## monoclinic Tl3ScI4Br2 (C2)
ML-r2SCAN with spin–orbit coupling results
VB spin splitting: 8.98 meV

## hexagonal HfNbV12Si5 (P63mc)
ML-DFT (r2SCAN) results
cell volume per atom: 13.6 A^3/atom

## rhombohedral Gd15BiO24 (10-10) surface (R3), from the bulk band edges
ML-DFT (r2SCAN) results
conduction band minimum below the vacuum level: 1.02 eV

## cubic BaPtSi (P213)
ML-DFT (r2SCAN) results
bulk modulus: 82 GPa